Predictions of a model fitted to DFT for real and hypothetical materials (not simulated directly):

Calculations on WNb15Co16Ge12Si4 in #160 with ML-r2SCAN meta-GGA yield an estimated energy band gap of 0.00 eV.